amorphous Ge21S5Se74; ML-r²SCAN with HSE06's shift (remark: a learned potential made the glass; this method failed a lab check); predicted Tauc gap: 1.8 eV
glassy SiSbSe (atomic ratio Si:Sb:Se = 6:64:30); ML-r²SCAN with HSE06's shift (remark: a learned potential made the glass; this method failed a lab check); predicted Tauc gap: 0.4 eV
glassy Ta–Nb–O–N (29.1 at.% Ta, 5.1 at.% Nb, 26.3 at.% O and 39.5 at.% N); ML-r²SCAN with HSE06's shift (remark: a learned potential made the glass; this method failed a lab check); predicted Tauc gap: 3.0 eV
glassy Si–K–O (30.4 at.% Si, 5.8 at.% K and 63.8 at.% O); ML-r²SCAN with HSE06's shift (remark: a learned potential made the glass; this method failed a lab check); predicted Tauc gap: 6.9 eV
glassy Hf–La–Zr–O–N (16.1 at.% Hf, 15.3 at.% La, 7.8 at.% Zr, 40.7 at.% O and 20.1 at.% N); ML-r²SCAN with HSE06's shift (remark: a learned potential made the glass; this method failed a lab check); predicted Tauc gap: 3.4 eV
glassy GaS (atomic ratio Ga:S = 38:62); ML-r²SCAN with HSE06's shift (remark: a learned potential made the glass; this method failed a lab check); predicted Tauc gap: 2.6 eV
glassy GeSbSe (atomic ratio Ge:Sb:Se = 15:61:24); ML-r²SCAN with HSE06's shift (remark: a learned potential made the glass; this method failed a lab check); predicted Tauc gap: 0.3 eV
amorphous Si58Al42 oxynitride with 61% N; ML-r²SCAN with HSE06's shift (remark: a learned potential made the glass; this method failed a lab check); predicted Tauc gap: 4.9 eV